Calculated results with some random noise added

zinc-blende ZnS (#216), Si–vacancy pair moving on the Zn sublattice, neutral charge state by approximate r2SCAN meta-GGA → migration energy (Em) for three-dimensional transport 2.58 eV
monoclinic hafnium oxide (#14), Ta–vacancy pair moving on the Hf sublattice, 3- charge state by approximate r2SCAN meta-GGA → ΔEm ([0 0 1] direction) 3.42 eV
zircon-type hafnium silicate (#141), Ru_i migration, 1+ charge state, unpaired electrons: 1 by approximate r2SCAN meta-GGA (remark: If the spin changes on the way, to 3 unpaired electrons, the barrier in r2SCAN could be as low as 1.05 eV; If the spin changes on the way, to 3 unpaired electrons, the barrier in HSE06 could be as low as 1.08 eV) → ΔEm ([0 0 1] direction) 1.68 eV
α-quartz silica (#154), N–vacancy pair moving on the O sublattice, 1+ charge state by approximate r2SCAN meta-GGA (remark: r2SCAN's barrier changed by -0.33 eV from the smaller supercell to the larger, so it may not be converged in the cell's size; In r2SCAN a form with the empty site further from the guest, or the host further rearranged, lies up to 1.1 eV below the lowest compact form; The r2SCAN search in 72 sites also met a path whose top is at only about 3.4 eV) → migration energy (Em) for three-dimensional transport 3.77 eV